Surrogate-model predictions

compound, symmetry, system, functional, result
Ga2O3, -, "Re interstitial [+3], β-phase", estimated r2SCAN, migration enthalpy 1.27 eV
zinc-blende GaSb, -, mobile interstitial Sn with charge 0, surrogate r2SCAN, energy barrier for diffusion (excluding formation) 0.88 eV
bixbyite Sc2O3, -, interstitial Sn atom in charge state 0, ML-predicted r2SCAN, diffusion barrier 1.2 eV
Al2O3, C2/m, "Sb interstitial with charge +1, θ-phase", ML-predicted HSE06, migration barrier 0.55 eV
SiC, -, "+1 state of K on C moving with a neighbouring V_C, 3C", ML-r2SCAN, migration barrier 4.88 eV
SiGe, -, "C in interstitial configuration in the -2 charge state, ordered zinc-blende", ML-predicted r2SCAN, migration barrier 0.84 eV
HfZrO4, -, "interstitial Cu atom in charge state +2, ordered ferroelectric", ML-estimated HSE06, migration barrier 1.75 eV
LiTaO3, -, "H on interstitial sites, q = -1, rhombohedral", ML-predicted r2SCAN, migration enthalpy 0.81 eV
SnO, P4/nmm, "Be_i in charge state +2, tetragonal", ML-r2SCAN, hopping barrier for long-range diffusion 0.73 eV
GaP, F-43m, "-5 state of the Ag_Ga–V_Ga complex, zinc-blende", ML-r2SCAN, migration barrier 2 eV
SrTiO3, I4/mcm, "Al migration by the interstitial mechanism, tetragonal, charge +3", ML-r2SCAN, hopping barrier for long-range diffusion 0.89 eV
GaAs, F-43m, "vacancy-assisted P on As sites (with V_As) [+3], zinc-blende", ML-estimated r2SCAN, diffusion barrier 2.02 eV